Machine-learning estimates for known or invented materials (not simulated directly)

Compound & Method & Remark & Result \\
\hline
tetragonal copper zinc germanium sulfide (001) grown on trigonal Hf2N2S(01-11) & ML-r2SCAN+rVV10 with HSE06 band edges & - & valence band offset of Cu2ZnGeS4 with respect to Hf2N2S 0.23 eV \\
cubic lead telluride (100) grown on rhombohedral calcium cyanamide (01-12) & ML-r2SCAN+rVV10 with HSE06 band edges & - & valence band offset of PbTe with respect to CaCN2 1.19 eV \\
orthorhombic ScAlN2(100) [wurtzite (11-20)] grown on trigonal calcium magnesium nitride (0001) & ML-r2SCAN+rVV10 with HSE06 band edges & - & valence band offset of ScAlN2 with respect to CaMg2N2 -0.55 eV \\
rhombohedral magnesium carbonate (10-14) grown on rhombohedral RbSmO2(0001) & ML-r2SCAN+rVV10 with HSE06 band edges & 4f levels left out & valence band offset of MgCO3 with respect to RbSmO2 -5.50 eV \\
cubic zirconium oxysulfide (110) grown on trigonal germanium dioxide (10-11) & ML-r2SCAN+rVV10 with HSE06 band edges & - & valence band offset of ZrOS with respect to GeO2 2.38 eV \\
tetragonal copper indium sulfide (110) grown on cubic lanthanum phosphide (100) & ML-r2SCAN+rVV10 with HSE06 band edges & - & valence band offset of CuInS2 with respect to LaP -0.56 eV \\
cubic barium magnesium tungstate (111) grown on orthorhombic Sr3P4(010) & ML-r2SCAN+rVV10 with HSE06 band edges & - & valence band offset of Ba2MgWO6 with respect to Sr3P4 -2.84 eV \\
cubic silicon(111) grown on rhombohedral rhodium trifluoride (0001) & ML-r2SCAN+rVV10 with HSE06 band edges & - & valence band offset of Si with respect to RhF3 1.85 eV \\
half-Heusler YNiSb(110) grown on hexagonal silver cobalt oxide (10-10) & ML-r2SCAN+rVV10 with HSE06 band edges & - & valence band offset of YNiSb with respect to AgCoO2 1.65 eV \\
orthorhombic molybdenum trioxide (100) grown on cubic ceria(110) & ML-r2SCAN+rVV10 with HSE06 band edges & - & valence band offset of MoO3 with respect to CeO2 -2.12 eV \\
trigonal germanium dioxide (10-11) grown on Ag3TaS4(100) [P-43m], fit 2 & ML-r2SCAN+rVV10 with HSE06 band edges & - & valence band offset of GeO2 with respect to Ag3TaS4 -3.33 eV \\
rhombohedral magnesium cyanamide (01-12) grown on hexagonal lead iodide (0001) [4H polytype] & ML-r2SCAN+rVV10 with HSE06 band edges & - & valence band offset of MgCN2 with respect to PbI2 0.57 eV \\